Learned estimates of DFT results for materials that may not exist (not calculations):

Calculations on potassium niobate/SrTi0.75Sn0.25O3, (001) orientation, at the in-plane lattice constant of PrScO3 with an ML model of a dielectric-dependent hybrid + spin-orbit coupling (remark: this method failed a lab check) yield a hole barrier from the first layer into the second of 0.1 eV.
Calculations on the a-SiO2/a-HfO2 heterostructure with a ternary oxide interlayer of 75 cation% C and 25 cation% V with ML-r2SCAN (remark: a learned potential made the glass; this method failed a lab check; the HfO2 is largely crystalline) yield a threshold shift of -0.45 V.
Calculations on amorphous Fe85B8Lu7 with ML-r2SCAN (remark: a learned potential made the glass; the modulus is about 15% above a fully relaxed glass's) yield a Young's modulus of 131 GPa.
Calculations on Pd2Pt3Ag in P4/mmm with ML-r2SCAN yield a bulk modulus of 205 GPa.
Calculations on Cs2EuP2At2Pt in R-3 with ML-r2SCAN+rVV10 yield an estimated band gap of 0.1 eV.
With ML-r2SCAN, we obtain for a neutral O vacancy (V_O) in Sc6Ga2ON in Fm-3m (O-rich) a formation energy of 6.6 eV.
With ML-r2SCAN, we obtain for amorphous La49Ta27Hf24 oxynitride with 13% N (remark: a learned potential made the glass) a static dielectric constant of 23.
Calculations on Ge solute in hcp Co at 450 K with ML-r2SCAN yield a free energy of segregation to grain boundaries of -0.3 eV.
With ML-r2SCAN+rVV10, we obtain for SrAl2Te4 (strontium aluminum telluride) in Cccm a bulk modulus of 28 GPa.
With ML-r2SCAN with HSE06 band edges, we obtain for zinc selenide (001) covered by Nb5Te4 (remark: this method failed a lab check) an electron barrier of 1.2 eV.
With ML-DD-r2SCANH with spin-orbit coupling, we obtain for P16O17 in P1 an estimated band gap of 3.4 eV.
Calculations on a (100)-oriented surface of Pu-Bi compound Pu4Bi3 in I-43d with ML-r2SCAN yield a surface energy of 0.8 J/m².